Estimates for ideal, clean interfaces

Crystal; Method; Remark; Separation work [J m-2]
HfO2(011) [Pbca] on pyroxene-type BiGaO3(001); surrogate r2SCAN+rVV10; -; 1.7
cubic antiperovskite Ca3PN(110) on cubic AgSbF6(110); surrogate r2SCAN+rVV10; -; 2.2
monoclinic TaAs2(20-1) on hexagonal TaB2(10-11); surrogate r2SCAN+rVV10; -; 1.9
TaN(11-20) [P-62m] on monoclinic Pt3Si(110); surrogate r2SCAN+rVV10; -; 2.4
defect chalcopyrite ZnIn2Te4(001) on cubic BaZrO3(100); surrogate r2SCAN+rVV10; -; 0.9
P4/mmm TiAl(110) on Fm-3m LiCl(100); surrogate r2SCAN+rVV10; this method failed a lab check: work of separation; 0.4
TaN(10-11) [P-62m] on hexagonal Ta2GaC(0001); surrogate r2SCAN+rVV10; -; 4.5
trigonal CaMg2Sb2(0001) on rhombohedral NaHoS2(0001); surrogate r2SCAN+rVV10; -; 0.7
cubic V3Sn(111) on hexagonal CdS(10-10); surrogate r2SCAN+rVV10; this method failed a lab check: work of separation; 2
cubic RbI(110) on cubic Rb2PbCl6(100); surrogate r2SCAN+rVV10; -; 0.2
fcc Co(111) on kagome CoSn(0001); surrogate r2SCAN+rVV10; -; 3.9
Fm-3m Pt(111) on P4/mmm CoPt(100); surrogate r2SCAN+rVV10; -; 4.2